Estimates, from a fitted model

Table. ML-estimated forbidden gap [electron volts].
Cu0.635Ga0.62Ge0.36Si0.015S2 | 2.4
DyIn3S5.95O0.05 | 1.2
Ta2Tl4O2.75S8.25 | 1.8
Cd0.997Sb0.003O (space group Fm-3m) | 2.4
Cr6S15Sb2Sc2 | 0.8
AgInO8Te2 | 2.5
Li3B5SeO8 | 5.5
Ni0.6Te2.4As2 | 0.50
In3SbAs2 | 0.15
Mn0.7Zn0.3SiN2 | 3.7
BaMg5S6 | 3.9
CsEuSiSe4 | 1.5
Ga6GeSe10 | 2.3
BaBiNaO3 | 2.8
Cd0.1Hg0.9S | 1.3
Li0.06Zn0.94Ga0.9Ge1.1N3 | 3.1